Machine-learning estimates, not calculations

corundum (alumina), indium-chlorine pair (In_Al–Cl_i) | ML-HSE06 hybrid DFT (remark: shallow levels aren't counted) | transition level above valence band (0/-1) 4.38 eV